Surrogate-model predictions

Diffusing Cu interstitials carrying total charge +2 in BN (space group P63/mmc) (hexagonal) was studied in surrogate r2SCAN, where its migration barrier equals 0.28 eV.
Within ML-estimated r2SCAN, interstitial Pd in the +2 charge state in polar orthorhombic HfO2 is found to have a migration barrier of 2.13 eV.
In on Ge's site next to Zn on Ge's site in quartz-type GeO2 was studied in ML-HSE06 (remark: shallow levels aren't counted), where its (0/-1) level measured from the valence band maximum equals 1.7 eV.
Within surrogate HSE06, copper in place of one silicon atom next to a potassium atom at an interstitial site in alpha-quartz SiO2 is found to have a binding energy (positive if they attract) (Cu_Si(-3) + K_i(+1) → Cu_Si–K_i(-2)) of 3.38 eV.
S substituting for O paired with one Ca atom in place of a host Y atom at nearest-neighbour distance in cubic Y2O3 (space group Ia-3) was studied in ML-HSE06, where its stabilization energy of the pair in Ca_Y(-1) + S_O(0) → Ca_Y–S_O(-1) equals 0.29 eV.
The 0 state of Pd interstitial in BAs (zinc-blende) was studied in ML-r2SCAN, where its migration barrier equals 1.24 eV.
F in place of one O atom next to S substituting for O in HfZrO4 (space group Pc) (an ordered alloy) was studied in surrogate HSE06, where its fixed-charge binding energy for F_O(+1) + S_O(+2) → F_O–S_O(+3) equals -0.06 eV.
I at a C site next to a Fe_i interstitial in cubic diamond (C) was studied in ML-predicted HSE06, where its binding energy (positive if they attract) (Fermi level at the conduction band's bottom) equals 2.34 eV.